Machine-learning estimates, not calculations

I41/amd Sn(100) on Fd-3m MgAl2O4(111) by estimated r²SCAN+rVV10 (remark: this method failed a lab check: work of separation) -> work of separation 1.76 J/m2
CaZn$_2$As$_2$(10$\bar{1}$1) with a Pd(110) overlayer by estimated r²SCAN+rVV10 (remark: this method failed a lab check: work of separation) -> work of separation 2.43 J/m2